Machine-learned estimates follow: all values approximate what the named method would give, and none is a calculation or measurement. Some random noise has been added.

For the interfacial segregation energy (energy at the preferred interface site, taking the semiconductor interior as zero) for an extra Ag atom between lattice sites placed at the Ir2Si-on-Si(110) interface (remark: an idealized interface), the surrogate r2SCAN value is about -2.3 eV.
Turning to an extra Ni atom between lattice sites at the interface of TiPt8 (relaxed from COD 1522696) on Ge(001) (remark: an idealized interface), the surrogate r2SCAN best-site segregation energy amounts to -1.6 eV.
The predicted solute segregation energy (energy with the dopant at its preferred interface site less that with it in the semiconductor) for Sn substituting for Ge at the Er3Si5/Ge(001) interface (remark: an idealized interface), using surrogate r2SCAN, is -0.2 eV.
The surrogate r2SCAN prediction for the relaxed interfacial work of separation of an interface holding H at a coverage of 3/4 ML between Ag(111) and PtCoO2(01-12) (delafossite structure) (remark: not checked against measurements) is 0.91 J/m2.
The short answer is that the surrogate HSE06 defect binding energy (pair and separate parts all uncharged, positive means bound) for the nearest-neighbour pair of substitutional In on the B site and a single B interstitial in BAs (F-43m) is 0.3 eV.
With exchange and correlation described by surrogate HSE06, the neutral-interstitial binding energy for interstitial H trapped by a cluster of two B substituted next to a vacancy in silicon is 2.7 eV.
Next is Zr substituting for W directly beside the Na-on-W substitution in bulk 2H-WS2, where surrogate HSE06 puts the neutral-pair binding energy (positive when the pair is more stable than its separate neutral parts) at 0.4 eV.
The value we adopt for the surrogate HSE06 association energy (energy released on pairing, with all species neutral) of one Ti atom in place of a host Zr atom and Na at a site normally held by Zr in adjacent positions in the ZrO2 lattice is 1.0 eV.
